Compound & Symmetry & Functional & Double refraction at long wavelengths \\
\hline
Ca2HgP2 & Cmc21 & ML-r²SCAN+rVV10 shifted to the HSE06 gap & 0.080 \\